Surrogate-model predictions

[surrogate HSE06] HfSiO4 (I41/amd), Cl atom at an interstitial site in charge state +3, zircon-type: migration barrier = 1.29 eV
[ML-estimated r2SCAN] rutile SnO2, I atom at an interstitial site, q = +1: kinetic barrier to long-range diffusion = 0.59 eV